Estimates for ideal, clean interfaces

With ML-r2SCAN+rVV10, we obtain for the Ca2Si(100)/Te2SO7(010) interface an interface separation energy of 0.98 J m⁻². With ML-r2SCAN+rVV10, we obtain for the Ag2MoO4(111)/SrIn2O4(100) interface an interface separation energy of 1.15 J m⁻². Calculations on Rh(111) on Al2SiO5(001) (andalusite structure) with ML-r2SCAN+rVV10 (remark: this method failed a lab check: a work of adhesion's change between two substrates) yield a work of interfacial separation per unit area of 1.05 J m⁻². Calculations on the V3Sn(100)/NbRh3(100) interface with ML-r2SCAN+rVV10 yield an interface separation energy of 4.7 J m⁻². Calculations on P-3m1 Ti2O(0001) on C2/m CuAl(001) with ML-r2SCAN+rVV10 yield an interface separation energy of 3.72 J m⁻². With ML-r2SCAN+rVV10, we obtain for I4/mcm Nb5Si3(101) on Im-3m Li(110) an interface separation energy of 1.98 J m⁻². Calculations on the Rh2P(110)/Sc2C(0001) interface with ML-r2SCAN+rVV10 yield an interface separation energy of 3.66 J m⁻². With ML-r2SCAN+rVV10, we obtain for Im-3m Na(110) on Pm-3n V3Sn(111) an interface separation energy of 1.2 J m⁻². With ML-r2SCAN+rVV10, we obtain for the BaTe2(101)/BiOI(001) interface an interface separation energy of 0.27 J m⁻². Calculations on the Co2Al9(101)/4H SiC(0001)A interface with ML-r2SCAN+rVV10 (remark: this method failed a lab check: work of separation) yield an interface separation energy of 4.56 J m⁻². Calculations on the Xe(111)/ZrS2(0001) interface with ML-r2SCAN+rVV10 yield an interface separation energy of 0.15 J m⁻². Calculations on Fm-3m Cu(110) on Pnma NiGe(101) with ML-r2SCAN+rVV10 yield an interface separation energy of 3.18 J m⁻². Calculations on the FeAs2(101)/CsCl(100) interface with ML-r2SCAN+rVV10 yield an interface separation energy of 0.49 J m⁻². With ML-r2SCAN+rVV10, we obtain for La(001) on top of B-terminated Ta2B(001) (remark: this method has passed no lab check, and failed one on pairs that react) a work of interfacial separation per unit area of 2.79 J m⁻². With ML-r2SCAN+rVV10, we obtain for the ZrSi2(001)/YZn(110) interface an interface separation energy of 2.79 J m⁻². Calculations on P4/mbm Nb3B2(110) on P6/mmm ZrB2(10-11) with ML-r2SCAN+rVV10 yield an interface separation energy of 4.57 J m⁻². With ML-r2SCAN+rVV10, we obtain for the CuInSe2(101)/BaSnO3(110) interface an interface separation energy of 0.89 J m⁻². With ML-r2SCAN+rVV10, we obtain for the Rh(111)/SrSb2O6(10-12) interface (remark: this method failed a lab check: work of separation) an interface separation energy of 1.48 J m⁻². Calculations on Fm-3m HgF2(100) on Fm-3m CaO(100) with ML-r2SCAN+rVV10 yield an interface separation energy of 1.39 J m⁻². Calculations on P213 PtAl(100) on P-3m1 PtTe2(0001) with ML-r2SCAN+rVV10 yield an interface separation energy of 1.16 J m⁻². Calculations on P63/mmc Cd(10-10) on Amm2 BaTiO3(010) with ML-r2SCAN+rVV10 (remark: this method failed a lab check: work of separation) yield an interface separation energy of 0.68 J m⁻². With ML-r2SCAN+rVV10, we obtain for the Hf2Ge(211)/Ir(111) interface an interface separation energy of 4.95 J m⁻². With ML-r2SCAN+rVV10, we obtain for the ScSi(010)/hexagonal MoTe2(0001) interface (remark: this method failed a lab check: work of separation) an interface separation energy of 0.87 J m⁻². Calculations on the PdSb2(110)/Al(100) interface with ML-r2SCAN+rVV10 yield an interface separation energy of 1.94 J m⁻².